aluminum-silver-silicon glass (73 at.% Al, 13 at.% Ag and 14 at.% Si)
functional: ML-r2SCAN+rVV10
remark: a learned potential made the glass
density: 4.3 g/cm³

intermetallic U2Nb7Sn2Ir5 (P21/m)
functional: ML-r²SCAN
estimated band gap: 0.0 eV